Estimates for ideal, clean interfaces

{"compound": "Cmcm LaRh(010) on I4/mcm Ta2Ni(110)", "method": "estimated r2SCAN+rVV10", "work of separation [J/m²]": 3.18}
{"compound": "AlAs(100) deposited on Sr2Ta2O7(010)", "method": "estimated r2SCAN+rVV10", "work of separation [J/m²]": 1.16}
{"compound": "P6/mmm CoSn(10-10) on Fm-3m VN(100)", "method": "estimated r2SCAN+rVV10", "work of separation [J/m²]": 1.83}
{"compound": "I-43d Cu15Si4(110) on F-43m NdPdBi(110)", "method": "estimated r2SCAN+rVV10", "remark": "this method failed a lab check: work of separation", "work of separation [J/m²]": 2.17}
{"compound": "Cmcm Pd3S(111) on Pm-3m RuAl(110)", "method": "estimated r2SCAN+rVV10", "work of separation [J/m²]": 3.53}
{"compound": "Y4C5(010) deposited on Ta(110)", "method": "estimated r2SCAN+rVV10", "work of separation [J/m²]": 3.84}
{"compound": "NiAl(110) deposited on Ta2Ni(110)", "method": "estimated r2SCAN+rVV10", "work of separation [J/m²]": 4.2}
{"compound": "Pm-3m Ni3Ge(111) on P-6m2 LiPd(0001)", "method": "estimated r2SCAN+rVV10", "work of separation [J/m²]": 2.93}
{"compound": "TbTe(100) deposited on Zr3GeO8(001)", "method": "estimated r2SCAN+rVV10", "remark": "this method failed a lab check: work of separation", "work of separation [J/m²]": 1.33}
{"compound": "MnGa(001) deposited on cubic LaAlO3(100)", "method": "estimated r2SCAN+rVV10", "remark": "this method failed a lab check: work of separation", "work of separation [J/m²]": 2.25}
{"compound": "LuN(100) deposited on MgWO4(110)", "method": "estimated r2SCAN+rVV10", "work of separation [J/m²]": 1.01}
{"compound": "HfGe2(001) deposited on cubic ZrO2(111)", "method": "estimated r2SCAN+rVV10", "remark": "this method failed a lab check: work of separation", "work of separation [J/m²]": 1.19}
{"compound": "I222 Ag2BaSnS4(100) on P63/mmc SrCuAs(0001)", "method": "estimated r2SCAN+rVV10", "work of separation [J/m²]": 1.12}
{"compound": "P63/mmc PtSn(10-10) on Im-3m Fe(110)", "method": "estimated r2SCAN+rVV10", "work of separation [J/m²]": 2.89}
{"compound": "Ba2OTe(001) deposited on SnF4(001)", "method": "estimated r2SCAN+rVV10", "work of separation [J/m²]": 0.33}
{"compound": "Pd4Se(100) deposited on CaTiO3(001)", "method": "estimated r2SCAN+rVV10", "remark": "this method failed a lab check: work of separation", "work of separation [J/m²]": 1.24}
{"compound": "CaMgC2O6(10-11) deposited on CaCN2(01-12)", "method": "estimated r2SCAN+rVV10", "work of separation [J/m²]": 0.61}
{"compound": "TbZn(100) deposited on MoGe2(101)", "method": "estimated r2SCAN+rVV10", "work of separation [J/m²]": 3.58}
{"compound": "baddeleyite-structured HfO2(−111) covered by Al(001)", "method": "estimated r2SCAN+rVV10", "remark": "this method failed a lab check: a work of adhesion's change between two substrates", "work of separation [J/m²]": 1.19}
{"compound": "Ni2In3(01-11) deposited on LiGa(111)", "method": "estimated r2SCAN+rVV10", "work of separation [J/m²]": 1.41}
{"compound": "P21/m HfSe3(001) on Pmc21 AlInN2(100) [wurtzite (11-20)]", "method": "estimated r2SCAN+rVV10", "work of separation [J/m²]": 0.49}
{"compound": "BaO-terminated BaZrO3(001) covered by K(110)", "method": "estimated r2SCAN+rVV10", "remark": "this method failed a lab check: a work of adhesion's change between two substrates", "work of separation [J/m²]": 0.31}
{"compound": "Pt(110) deposited on TaS2(0001)", "method": "estimated r2SCAN+rVV10", "work of separation [J/m²]": 2.16}
{"compound": "P63/mmc Cr2AlC(0001) on Pmmn Cu3Al(001)", "method": "estimated r2SCAN+rVV10", "work of separation [J/m²]": 4.27}
{"compound": "As2O5(100) deposited on LiH(100)", "method": "estimated r2SCAN+rVV10", "work of separation [J/m²]": 1.75}
{"compound": "Pd(001) on Pd2Si(10−11) (Fe2P structure)", "method": "estimated r2SCAN+rVV10", "remark": "this method has passed no lab check, and failed one on pairs that react", "work of separation [J/m²]": 3.49}
{"compound": "I4/mmm NbGa3(101) on Pnnm CaCl2(010)", "method": "estimated r2SCAN+rVV10", "remark": "this method failed a lab check: work of separation", "work of separation [J/m²]": 0.6}
{"compound": "LaPt2(110) deposited on Al(100)", "method": "estimated r2SCAN+rVV10", "work of separation [J/m²]": 2.98}
{"compound": "Cmce CoGe2(201) on P-4m2 InGaP2(112) [zincblende (110)]", "method": "estimated r2SCAN+rVV10", "remark": "this method failed a lab check: work of separation", "work of separation [J/m²]": 1.29}
{"compound": "MoC(10-11) deposited on FePt(101)", "method": "estimated r2SCAN+rVV10", "work of separation [J/m²]": 3.45}
{"compound": "SiO2(100) [P4_32_12] deposited on Ge2Sb2Te5(0001)", "method": "estimated r2SCAN+rVV10", "work of separation [J/m²]": 0.71}
{"compound": "Fm-3m Pd(111) on Fm-3m Rb2Se(111)", "method": "estimated r2SCAN+rVV10", "remark": "this method failed a lab check: work of separation", "work of separation [J/m²]": 0.93}